Machine-learning estimates, not calculations

With estimated HSE06, we obtain for Si on C's site next to Ta on Si's site in 4H-SiC in P63mc an energy gain upon Si_C(+1) + Ta_Si(+1) + h⁺ → Si_C–Ta_Si(+3) of 0.54 eV.

Calculations on a nearest-neighbor pair of a Na interstitial and Ga in place of one Al atom in wurtzite AlN with ML-estimated HSE06 yield a stabilization energy of the pair in Ga_Al(0) + Na_i(+1) → Ga_Al–Na_i(+1) of 0.09 eV.

Calculations on the O vacancy next to the Sn_Si substitutional defect in alpha-quartz SiO2 in P3221 with ML-predicted HSE06 yield a binding energy, neutral complex from neutral partners of 1.89 eV.

Calculations on the C-on-In substitution and an interstitial Li atom on neighbouring sites in bixbyite In2O3 in Ia-3 with ML-estimated HSE06 yield a binding energy (positive if they attract) (C_In(+2) + Li_i(+1) → C_In–Li_i(+3)) of 0.22 eV.

With surrogate HSE06, we obtain for Li at a site normally held by Mo adjacent to the Zn-on-Mo substitution in bulk 2H-MoS2 a binding energy for all-neutral constituents of 1.33 eV.

Calculations on one C atom in place of a host F atom directly beside Si at a site normally held by Ca in cubic CaF2 with ML-estimated HSE06 yield a binding energy (positive if they attract) (between neutral defects) of 6.3 eV.

With ML-predicted HSE06, we obtain for the Ca-on-Ga substitution and Cd at a site normally held by Ga on neighbouring sites in β-Ga2O3 a binding energy (positive if they attract) (Ca_Ga(-1) + Cd_Ga(-1) → Ca_Ga–Cd_Ga(-2)) of -0.44 eV.

Calculations on Zn at a site normally held by Zr as a nearest neighbour of the V_Zr defect in zircon (ZrSiO4) with surrogate HSE06 yield a binding energy in the neutral charge state of 1.28 eV.

Calculations on interstitial Cr next to interstitial H in HfZrO4 in Pc (an ordered alloy) with ML-estimated HSE06 yield a pair binding energy (Cr_i(0) + H_i(+1) → Cr_i–H_i(+1)) of 0.32 eV.

With ML-HSE06, we obtain for substitutional yttrium on the gallium sublattice paired with a gallium vacancy in wurtzite GaN a fixed-charge binding energy (q = -1) of 0.53 eV.

With surrogate HSE06, we obtain for the Cd_Hf-Sr_Hf pair in monoclinic HfO2 a binding energy for Cd_Hf(-1) + Sr_Hf(0) → Cd_Hf–Sr_Hf(-1) of 1.19 eV.

With surrogate HSE06, we obtain for a Fe_i interstitial beside a Cu_i interstitial in Si-I a fixed-charge binding energy (q = +1) of 0.31 eV.